Bi3 Ga1 Se6 (R3m) | ML-r²SCAN and r²SCAN+rVV10 | ion-clamped dielectric constant 14
Ir1 Ni1 Rh1 Ru1 (P4mm) | ML-r2SCAN | modulus of rigidity 166 GPa